formula, method, remark, electron barrier from the first layer into the second [eV]
NaSbO3/BaTiO3 on CaSnO3(001), an ML model of a dielectric-dependent hybrid+SOC, this method failed a lab check, 0.97
"β-AlGaO3/β-In0.25Ga1.75O3 heterostructure, coherently strained to (010)-oriented β-Al0.75Ga1.25O3", an ML model of a dielectric-dependent hybrid+SOC, this method failed a lab check, -1.42
"AgNbO3/Na0.5Ag0.5SbO3 heterostructure, coherently strained to (001)-oriented PrScO3", an ML model of a dielectric-dependent hybrid+SOC, this method failed a lab check, -0.90
LaScO3/CaTiO3 on SrHf0.25Ti0.75O3(001), an ML model of a dielectric-dependent hybrid+SOC, this method failed a lab check, -2.44
"β-Al1.5In0.5O3/β-Al0.75Ga1.25O3 heterostructure, coherently strained to (010)-oriented β-Al0.25Ga1.75O3", an ML model of a dielectric-dependent hybrid+SOC, this method failed a lab check, 0.01
"β-In0.25Ga1.75O3/β-Al0.5In0.5GaO3 heterostructure, coherently strained to (001)-oriented β-Al0.25Ga1.75O3", an ML model of a dielectric-dependent hybrid+SOC, this method failed a lab check, 0.11
"SrHfO3/LaScO3 heterostructure, coherently strained to (001)-oriented KTa0.25Nb0.75O3", an ML model of a dielectric-dependent hybrid+SOC, this method failed a lab check, 0.41
"PbZr0.25Ti0.75O3/SrHf0.75Sn0.25O3 heterostructure, coherently strained to (001)-oriented BaZr0.75Ti0.25O3", an ML model of a dielectric-dependent hybrid+SOC, this method failed a lab check, 2.72
β-Al1.25In0.5Ga0.25O3/β-Al1.5In0.5O3 on β-AlGaO3(001), an ML model of a dielectric-dependent hybrid+SOC, this method failed a lab check, 0.40
"SrTiO3/PbSnO3 heterostructure, coherently strained to (001)-oriented AgNbO3", an ML model of a dielectric-dependent hybrid+SOC, this method failed a lab check, 0.07
"β-In0.25Ga1.75O3/β-Al1.25In0.25Ga0.5O3 heterostructure, coherently strained to (001)-oriented β-Al1.25Ga0.75O3", an ML model of a dielectric-dependent hybrid+SOC, this method failed a lab check, 0.90
"Sr0.5Pb0.5Sn0.75Ti0.25O3/SrHfO3 heterostructure, coherently strained to (001)-oriented PbSnO3", an ML model of a dielectric-dependent hybrid+SOC, this method failed a lab check, 1.42
"SrHf0.5Ti0.5O3/PbHfO3 heterostructure, coherently strained to (001)-oriented NdGaO3", an ML model of a dielectric-dependent hybrid+SOC, this method failed a lab check, -0.50
SrSnO3/KTa0.5Nb0.5O3 on BaSnO3(001), an ML model of a dielectric-dependent hybrid+SOC, this method failed a lab check, -0.30
"β-Al1.5In0.5O3/β-Ga2O3 heterostructure, coherently strained to (010)-oriented β-AlIn0.5Ga0.5O3", an ML model of a dielectric-dependent hybrid+SOC, this method failed a lab check, -0.83
"La0.5Y0.5ScO3/SrZr0.5Hf0.5O3 heterostructure, coherently strained to (001)-oriented Ca0.5Pb0.5SnO3", an ML model of a dielectric-dependent hybrid+SOC, this method failed a lab check, -0.70
PbSnO3/K0.5Ag0.5Ta0.5Sb0.5O3 on PbZrO3(001), an ML model of a dielectric-dependent hybrid+SOC, this method failed a lab check, 0.69
"K0.5Ag0.5NbO3/K0.5Ag0.5Nb0.5Sb0.5O3 heterostructure, coherently strained to (001)-oriented SrTiO3", an ML model of a dielectric-dependent hybrid+SOC, this method failed a lab check, 1.16
"β-Al1.5In0.5O3/β-AlIn0.5Ga0.5O3 heterostructure, coherently strained to (001)-oriented β-Ga2O3", an ML model of a dielectric-dependent hybrid+SOC, this method failed a lab check, -0.68
"Sr0.5Ca0.5Zr0.75Hf0.25O3/NaTaO3 heterostructure, coherently strained to (001)-oriented Ba0.5Pb0.5TiO3", an ML model of a dielectric-dependent hybrid+SOC, this method failed a lab check, -1.67
"β-Al1.25Ga0.75O3/β-Al0.75Ga1.25O3 heterostructure, coherently strained to (010)-oriented β-Al0.5Ga1.5O3", an ML model of a dielectric-dependent hybrid+SOC, this method failed a lab check, -0.54
"SrSn0.75Ge0.25O3/K0.5Ag0.5Ta0.5Sb0.5O3 heterostructure, coherently strained to (001)-oriented KTaO3", an ML model of a dielectric-dependent hybrid+SOC, this method failed a lab check, 0.90
PbGeO3/BaTiO3 on Sr0.5Pb0.5Ti0.75Ge0.25O3(001), an ML model of a dielectric-dependent hybrid+SOC, this method failed a lab check, 1.79
β-Al0.25Ga1.75O3/β-Ga2O3 on β-Al1.25In0.5Ga0.25O3(−201), an ML model of a dielectric-dependent hybrid+SOC, this method failed a lab check, -0.16
"KNbO3/AgTaO3 heterostructure, coherently strained to (001)-oriented BaTiO3", an ML model of a dielectric-dependent hybrid+SOC, this method failed a lab check, 0.80
"β-Al1.25Ga0.75O3/β-Al0.5Ga1.5O3 heterostructure, coherently strained to (−201)-oriented β-Ga2O3", an ML model of a dielectric-dependent hybrid+SOC, this method failed a lab check, -0.70
"β-Al0.25In0.25Ga1.5O3/β-InLuO3 heterostructure, coherently strained to (010)-oriented β-Al0.75Ga1.25O3", an ML model of a dielectric-dependent hybrid+SOC, this method failed a lab check, 0.02
"NaSbO3/SrZr0.25Hf0.75O3 heterostructure, coherently strained to (001)-oriented PbHf0.25Sn0.75O3", an ML model of a dielectric-dependent hybrid+SOC, this method failed a lab check, 3.62
"BaZrO3/SrZr0.5Hf0.5O3 heterostructure, coherently strained to (001)-oriented BiYO3", an ML model of a dielectric-dependent hybrid+SOC, this method failed a lab check, 0.71
NaTaO3/LaAl0.5In0.5O3 on SrTiO3(001), an ML model of a dielectric-dependent hybrid+SOC, this method failed a lab check, 2.22
CaHf0.5Ti0.5O3/NaTa0.5Sb0.5O3 on SrTiO3(001), an ML model of a dielectric-dependent hybrid+SOC, this method failed a lab check, -0.08
SrSnO3/K0.5Ag0.5SbO3 on LSAT(001), an ML model of a dielectric-dependent hybrid+SOC, this method failed a lab check, -2.51